Properties predicted by machine learning for materials that may not exist (not first-principles results):

When Mn3In3SbPd6Se17 [No. 17] is calculated with ML-r2SCAN+rVV10, the colour CIELAB (L*) is 67.9.
We ran ML-DFT-r2SCAN on SnAl2Ag9 [No. 123] and found that its colour CIELAB (L*) is 90.5.
When GaTi4C2As [No. 187] is calculated with ML-DFT-r2SCAN, the colour CIELAB (L*) is 74.6.
We ran ML-DFT-r2SCAN on La3Pd4In2 [C2/m] and found that its colour CIELAB (L*) is 74.3.